Estimates from a network trained on simulations for materials that may not exist.

When AgZn2GaS4 [Pmn2_1] is calculated with ML-GW (G0W0 from HSE06), the predicted E_gap is 3.40 eV.
We ran ML-r2SCAN+rVV10 on the RhSi(11-20) surface [P-6m2] and found that its surface energy σ is 1.92 J/m^2.
When 1L GeS contacted by Al(100) is calculated with ML-r2SCAN+rVV10 with HSE06 band edges (remark: this method failed a lab check), the φBn is 0.91 eV.
We ran ML-r2SCAN and HSE06 on K3BeW2N5 [P4/n] and found that its static dielectric constant ε0 is 9.8.
We ran ML-r2SCAN on Ba2ScCl7 [P42/m] and found that its static dielectric constant ε0 is 9.4.
When glassy Te0.79B0.21O1.895 is calculated with ML-r2SCAN (remark: a learned potential made the glass), the total dielectric constant (electronic + ionic) is 19.7.
We ran ML-r2SCAN+rVV10 on glassy Ge27Se31Si37Te5 (remark: a learned potential made the glass) and found that its ρ is 3.99 g cm⁻³.
We ran ML-r2SCAN on glassy Ge17Sb23Te60 (remark: a learned potential made the glass) and found that its total dielectric constant (electronic + ionic) is 40.5.